Estimates, from a fitted model

Table. ML-estimated static dielectric constant.
K2O7Pr4: 20
NdAs3O9 (#11): 10
Na6W10O33 (#2): 20
Mn0.96Fe0.04O: 20
Na0.04Ni0.96O: 12
C5H4O2N3I: 4.2
Sr2Zr(GeO4)2: 15
CaAsOF3: 7.7
Mg2VSbSe6: 17
SbGaF6: 11
LiPb2PrSe6: 32
MnC0.6Se0.4O3: 9
CaW0.84Mo0.16O4: 11
MgHf2O5: 12
Tb1.92Yb0.08O3: 13
Cs0.7Rb0.3IrS2O8: 6.0